Estimated by a model fitted to DFT

When I4/mmm TiH2(112) deposited on P212121 BeO2H2(001) is calculated with surrogate r²SCAN+rVV10 (remark: this method failed a lab check: work of separation), the work of separation is 0.82 J/m².
When a Pd(001)/YF3(001) stack is calculated with surrogate r²SCAN+rVV10 (remark: this method failed a lab check: a work of adhesion's change between two substrates), the work of separation is 0.76 J/m².
We ran surrogate r²SCAN+rVV10 on Cu(001) on S-ended Ti2SC(0001) (211 MAX structure) (remark: this method has passed no lab check, and failed one on pairs that react) and found that its work of separation is 2.07 J/m².
When Pm-3m TiRe(100) deposited on Fm-3m YH2(111) is calculated with surrogate r²SCAN+rVV10, the work of separation is 3.08 J/m².